Estimates, from a fitted model

# ML-estimated band gap [eV]; ML-estimated shear modulus [gigapascals]; ML-estimated linear thermal expansion coefficient [10⁻⁶/K]
K0.2Rb0.8VCu2S4: 1.5, 15.3, 20
Zn0.78Mn0.22Te: 2.2, 20.0, 7.9
GaTi4O8: 0.62, 73, 10
Ta2NiS4.99O0.01: 0.30, 28.7, 11
Sn0.83GeTe2.4S1.6: 1.1, 12.5, 13
RbScTe3O8: 3.8, 20.8, 18
CaLa2S3.95Se0.05: 2.7, 33.4, 14
Tl2In3CuSe6: 1.3, 14.4, 11
CsZn4Ga5S12: 3.4, 24.0, 10
Ca0.92Co0.08H2O2: 4.6, 22.5, 15
P2S5: 3.1, 8.5, 20
Ge2InBiTe5: 0.49, 15.2, 15
Mo0.72W0.28S2: 2.0, 41.0, 7.4
Sr2PCl (R-3m, No. 166): 2.2, 22.6, 22
RbYb(ZrS3)2: 1.4, 18.9, 14
InSb0.98P0.02: 0.17, 22.4, 5.1